Al(111)/W-terminated tungsten carbide-structured WC(0001) stack by ML-r2SCAN+rVV10 (remark: this method failed a lab check) -> work of separation 4.0 J/m²
Co(0001)/CuAl2-structured Ta2Si(112) stack by ML-r2SCAN+rVV10 (remark: this method failed a lab check) -> work of separation 4.3 J/m²
Pt3Sn(111)/scheelite-structured HfGeO4(001) stack by ML-r2SCAN+rVV10 (remark: this method failed a lab check) -> work of separation 0.8 J/m²
Pt3Sn(111)/B-type pentoxide-structured Ta2O5(110) stack by ML-r2SCAN+rVV10 (remark: this method failed a lab check) -> work of separation 1.1 J/m²
AgMg(110)/lithiophosphate-structured Li3PO4(010) stack by ML-r2SCAN+rVV10 (remark: this method failed a lab check) -> work of separation 0.5 J/m²
Na(110)/ilmenite-structured MgTiO3(10−14) stack by ML-r2SCAN+rVV10 (remark: this method failed a lab check) -> work of separation 0.7 J/m²
CuAu(101)/TiSi-terminated Mn5Si3-structured Ti5Si3(10−11) stack by ML-r2SCAN+rVV10 (remark: this method failed a lab check) -> work of separation 3.0 J/m²
Pt(111) on Al-ended V2AlC(0001) (211 MAX structure) by ML-r2SCAN+rVV10 (remark: this method failed a lab check) -> work of separation 4.8 J/m²